Estimates, from a fitted model

# ML-estimated relative permittivity
AlZnS2 is 9.0
Mg0.95Be0.05O is 10.1
Ti5NiBi4O17 is 67
KNi(NO2)3 is 5.5
Ba0.69Fe0.31MnO3 [Pnma] is 16.9
Ba2TbNb0.6Ta0.4Ce0.018O6.04 is 38.7
Ba2YNb0.95Ta0.05Ce0.016O6.032 is 42.7
Lu2BaN2O9 is 9.0
Pr2MnSrO6 [P21/c] is 20.5
Sr2EuNbO6 is 31.5
NaTa0.23Nb0.77O3 is 54
CeCl0.6Br0.4O [P4/nmm] is 12.9
Sm0.25Nd0.75CrS3 is 20.6
Cu1.96S0.6Mg0.4 is 15.4
EuBr3 is 8.0
Ba2Y2Ti0.2Mn3.8O11.08 is 21.9